Estimates from a network trained on simulations for real and hypothetical materials (not first-principles results).

formula, symmetry, system, functional, remark, result
V (110) bonded to α-cristobalite-type SiO2 (001), -, -, ML-r2SCAN+rVV10 with HSE06 band edges, -, n-type SBH 2.88 eV
BaAgB3S6, Cc, -, ML-r²SCAN, -, effective mass (holes) 2.92 m0
ScAlO3, #1, "(-132) facet, from the bulk band edges", ML-r²SCAN, -, IP 7.09 eV
Dy2O3, #166, "(10-17) facet, from the bulk band edges", ML-HSE06, 4f levels left out, IP 6.36 eV
"GaAs0.0625Sb0.9375/InSb, strained to In0.625Al0.375Sb (001)", -, -, ML-HSE06+SOC, this method failed a lab check, ΔE_v (first layer relative to the second layer) 0.08 eV
Fe (110) bonded to Sr-terminated SrZrO3 (010), -, -, ML-r2SCAN+rVV10, this method failed a lab check, separation work 1.25 J m-2
Nb4AuGeC2, #187, -, ML-r²SCAN, -, ω_p 3.73 eV
O dissolved in Ir at 900 K, -, -, ML-r²SCAN, -, grain boundary segregation free energy -1.33 eV
HfGeF8, #51, (212) facet, ML-r2SCAN+rVV10, -, IP 10.27 eV
interface between Ta2C and ZnSe (110), -, -, ML-r2SCAN with HSE06 band edges, this method failed a lab check, n-type SBH 0.51 eV
NbTe2 (20-1) deposited on IrSb3 (110), -, -, ML-r2SCAN+rVV10, this method failed a lab check, ideal work of separation (W_sep) 0.78 J m-2
Li2BaMg2GeS2, #166, (10-14) facet, ML-r2SCAN+rVV10, -, IP 2.96 eV